Please note that all values here are machine-learned estimates of the indicated method's results, not actual calculations or measurements. Some random noise has been added.

Note that the ML-HSE06 E_bind for neutral defects (positive = bound) for a substitutional scandium dopant next to a substitutional boron dopant in diamond cubic silicon (Fd-3m) is 1.3 eV.
Method: ML-r²SCAN; property: dopant segregation energy (best interface site relative to the semiconductor interior, negative if the interface is preferred); structure: substitutional bismuth sitting between the HfTiO4 film and the Si(001) surface (remark: an idealized interface; a learned potential made the glass); value: -0.7 eV.
The pairing energy (neutral pair from neutral constituents, positive = bound) for nickel at an interstitial site complexed with carbon at an interstitial site in Ge, according to ML-HSE06, is about 1.5 eV.
Question: For the (Hf_i–Sr_Si) defect complex in zircon-type ZrSiO4, what is the binding energy Eb for neutral pair from neutral constituents (> 0 is attractive) in ML-HSE06? Answer: 9.52 eV.
